| Crystal | Method | Remark | Work per unit area to separate the interface without relaxation [J m⁻²] |
|---|---|---|---|
| largely disordered Cd3Be in contact with a-Al2O3, with 2 interfacial O atoms per nm² | ML-DFT (r2SCAN) | a learned potential made the glass | 2.40 |
| ReSi in contact with a-Al2O3, with 7 interfacial O atoms per nm² | ML-DFT (r2SCAN) | a learned potential made the glass | 2.24 |
| BiCa in contact with a-HfSiO4 | ML-DFT (r2SCAN) | a learned potential made the glass | 1.53 |
| crystalline NbZr in contact with a-SiO2 | ML-DFT (r2SCAN) | a learned potential made the glass | 2.97 |
| crystalline MoScN2 on amorphous ZrO2 | ML-DFT (r2SCAN) | a learned potential made the glass | 2.20 |
| crystalline Nb3SrC4 in contact with a-ZrO2 | ML-DFT (r2SCAN) | a learned potential made the glass | 2.69 |
| Mo3Nb on amorphous HfO2 with 4.5 O/nm² between them | ML-DFT (r2SCAN) | a learned potential made the glass | 3.12 |
| ScMo in contact with a-HfO2 | ML-DFT (r2SCAN) | a learned potential made the glass | 3.71 |
| Nb3Ir on amorphous HfSiO4 | ML-DFT (r2SCAN) | a learned potential made the glass | 2.06 |
| Ru3Mo on amorphous HfO2 | ML-DFT (r2SCAN) | a learned potential made the glass | 2.21 |
| crystalline Ru3W on amorphous HfO2 with 2 O/nm² between them | ML-DFT (r2SCAN) | a learned potential made the glass | 2.25 |
| Mo3Ti on amorphous ZrO2 with 7 O/nm² between them | ML-DFT (r2SCAN) | a learned potential made the glass | 3.20 |